Within ML-r2SCAN+rVV10, Si–As–Te–S glass (14 at.% Si, 9 at.% As, 70 at.% Te and 7 at.% S) (remark: a learned potential made the glass) is found to have a density of 4.91 g/cm^3.

Si-Ca-Al-O-N glass (cation ratio Si:Ca:Al = 59:33:8, N/(N+O) = 0.28) was studied in ML-r2SCAN+rVV10 (remark: a learned potential made the glass), where its density equals 2.82 g/cm^3.